Surrogate-model predictions

lead(001)/Ta-terminated ditantalum boride (001) by ML-r2SCAN+rVV10 (remark: this method has passed no lab check, and failed one on pairs that react) → ideal work of separation 2.4 J m-2
cubic LaPt<sub>2</sub>(100) on α-Mg<sub>3</sub>Sb<sub>2</sub>(0001) by ML-r2SCAN+rVV10 (remark: this method failed a lab check: work of separation) → ideal work of separation 2 J m-2
fcc platinum(110) on trigonal Co<sub>2</sub>AlSi<sub>2</sub>(0001) by ML-r2SCAN+rVV10 → ideal work of separation 4.5 J m-2
cerium(001)/TiAl-terminated Ti<sub>3</sub>AlC(001) by ML-r2SCAN+rVV10 (remark: this method has passed no lab check, and failed one on pairs that react) → ideal work of separation 2.4 J m-2
C2/m NbSb2(20-1) on Cmcm CrB(010) by ML-r2SCAN+rVV10 → ideal work of separation 3 J m-2
tetragonal molybdenum disilicide (101) on tetragonal dimolybdenum boride (101) by ML-r2SCAN+rVV10 → ideal work of separation 4.2 J m-2
cubic hafnium oxide (111) on tetragonal Ba<sub>2</sub>HfS<sub>4</sub>(101) by ML-r2SCAN+rVV10 → ideal work of separation 0.6 J m-2
tetragonal copper gallium diselenide (110) on cubic YNiBi(110) by ML-r2SCAN+rVV10 → ideal work of separation 1.3 J m-2